* KMgAsO4 [P63, no. 173]: ML-HSE06 hybrid DFT electronic permittivity 2.36
* Y7ScW4O24 [P4]: ML-r2SCAN meta-GGA electronic permittivity 4.66
* MgHgTe2 [Pmc21]: ML-HSE06 hybrid DFT electronic permittivity 7.10
* Ra2GeO4 [P4/ncc, no. 130]: ML-r2SCAN meta-GGA electronic permittivity by r2SCAN 3.57
* Hg2Al2Se5 [P21, no. 4]: ML-r2SCANh electronic permittivity 6.52
* PbHf7Zr8O32 [I-42m, no. 121]: ML-r2SCANh electronic permittivity 4.81
* TlP3O8 [P-3]: ML-HSEsol electronic permittivity 2.71
* SrAg3GaSe4 [Pnma]: ML-r2SCAN meta-GGA electronic permittivity by r2SCAN 7.49
* H22C16S2BrN7 [P-1, no. 2]: ML-r2SCANh electronic permittivity 2.84
* CaHf4N6 [Cmcm, no. 63]: ML-HSE06 hybrid DFT electronic permittivity 7.62
* Ba2ScSbO6 [Pbam]: ML-PBEsol+U electronic permittivity 4.51
* CsCdCu2(BO3)2F [P-31c, no. 163]: ML-r2SCAN meta-GGA electronic permittivity 3.29
* La2AlSb3O9 [P4/mmm]: ML-HSE06 hybrid DFT electronic permittivity 4.85
* K2Na3FeO4 [P21/c]: ML-HSE06 hybrid DFT electronic permittivity 2.83
* K3Ag3Te3Au2 [P-1, no. 2]: ML-r2SCAN meta-GGA electronic permittivity by r2SCAN 7.91
* Al(IO3)3 [P63, no. 173]: ML-r2SCAN meta-GGA electronic permittivity 3.66